Machine-learning estimates, not calculations

Within ML-predicted HSE06, the Na–Zn complex (Na_Ga–Zn_Ga) in zinc-blende GaAs (remark: shallow levels aren't counted) is found to have a (0/-1) thermodynamic transition level below the conduction band edge of 1.22 eV. The Ge–Cl complex (Ge_Al–Cl_i) in θ-Al2O3 was studied in ML-predicted HSE06 (remark: shallow levels aren't counted), where its (+1/0) thermodynamic transition level below the conduction band edge equals 3.35 eV. Within ML-predicted HSE06, the Ge–Zn complex (Ge_Si–Zn_C) in 4H-SiC (remark: shallow levels aren't counted) is found to have a (0/-1) thermodynamic transition level below the conduction band edge of 1.9 eV. Within ML-predicted HSE06, the Y–Fe complex (Y_Sc–Fe_i) in bixbyite Sc2O3 (remark: shallow levels aren't counted) is found to have a (+1/0) thermodynamic transition level below the conduction band edge of 1.71 eV.